Values estimated by a neural network for possibly hypothetical materials (not simulated directly).

formula	symmetry	functional	hole mass (along c) [m_e]
tetragonal VHgAgO₄	I4̄	ML-r2SCAN meta-GGA	7.6
orthorhombic SnY₂S₅	Pbam	ML-r2SCAN meta-GGA	0.98
rhombohedral Sc₃O₇As	R3m	ML-r2SCAN meta-GGA	3.9
monoclinic KCaLaB₂O₆	C2/m	ML-r2SCAN meta-GGA	5.5